A fitted model's guesses.

| crystal | space group | system | method | remark | result |
|---|---|---|---|---|---|
| amorphous Si59Ta31La10 oxynitride with 15% N | - | - | ML-r²SCAN | a learned potential made the glass | formation energy per atom (ΔEf) -2.68 eV per atom |
| CuS on GaAs(001) | - | - | ML-r2SCAN with HSE06 band edges | this method failed a lab check | electron barrier height 0.79 eV |
| AgCd2GaSe4 | I-42m | substitutional In impurity at the Cd site | ML-HSE | further charges may be stable | (1+/0) donor level above the valence band 1.44 eV |
| YIr2(111)/InPS4(100) interface | - | - | ML-r2SCAN+rVV10 with HSE06 band edges | this method failed a lab check | electron barrier height 1.48 eV |